Crystal; Space group; Method; Result
AgIn4AlTe8; P-42m; ML-r2SCAN+rVV10 and r2SCAN; largest longitudinal piezoelectric voltage constant 42 mV m/N
Mg8CuRu2; C2/m; ML-r2SCAN meta-GGA; small-sphere absorption in water over the 700–1350 nm range 5.28 μm²/μm³